Output of a DFT surrogate for materials that may not exist

amorphous tantalum lead oxide (Pb/(Ta+Pb) = 0.33); ML-r2SCAN with HSE06's shift (remark: a learned potential made the glass; this method failed a lab check); estimated optical band gap (Tauc) 4.2 eV
amorphous yttrium silicon oxide (Y0.85Si0.15O1.575); ML-r2SCAN with HSE06's shift (remark: a learned potential made the glass; this method failed a lab check); estimated optical band gap (Tauc) 5.5 eV
amorphous Ta41Bi29In20Hf10 oxide; ML-r2SCAN with HSE06's shift (remark: a learned potential made the glass; this method failed a lab check); estimated optical band gap (Tauc) 4.1 eV
amorphous aluminum silicon titanium oxide (Si/(Al+Si+Ti) = 0.3, Ti/(Al+Si+Ti) = 0.25); ML-r2SCAN with HSE06's shift (remark: a learned potential made the glass; this method failed a lab check); estimated optical band gap (Tauc) 4.4 eV
amorphous Si-Hf-O (cation ratio Si:Hf = 81:19); ML-r2SCAN with HSE06's shift (remark: a learned potential made the glass; this method failed a lab check); estimated optical band gap (Tauc) 6.4 eV
amorphous Sb29Mg18Si8Te45; ML-r2SCAN with HSE06's shift (remark: a learned potential made the glass; this method failed a lab check); estimated optical band gap (Tauc) 1.0 eV
amorphous Ta96Si4 oxide; ML-r2SCAN with HSE06's shift (remark: a learned potential made the glass; this method failed a lab check); estimated optical band gap (Tauc) 4.7 eV
amorphous B-La-O (cation ratio B:La = 75:25); ML-r2SCAN with HSE06's shift (remark: a learned potential made the glass; this method failed a lab check); estimated optical band gap (Tauc) 6.7 eV
amorphous Zn57In34W9 oxide; ML-r2SCAN with HSE06's shift (remark: a learned potential made the glass; this method failed a lab check); estimated optical band gap (Tauc) 2.7 eV
amorphous lanthanum hafnium aluminum strontium oxide (Hf/(La+Hf+Al+Sr) = 0.24, Al/(La+Hf+Al+Sr) = 0.2, Sr/(La+Hf+Al+Sr) = 0.09); ML-r2SCAN with HSE06's shift (remark: a learned potential made the glass; this method failed a lab check); estimated optical band gap (Tauc) 5.4 eV
amorphous Fe54La27B19 oxynitride with 50% N; ML-r2SCAN with HSE06's shift (remark: a learned potential made the glass; this method failed a lab check); estimated optical band gap (Tauc) 3.1 eV
amorphous S-Se-As-Ge (27 at.% Se, 26 at.% As and 11 at.% Ge, balance S); ML-r2SCAN with HSE06's shift (remark: a learned potential made the glass; this method failed a lab check); estimated optical band gap (Tauc) 2.0 eV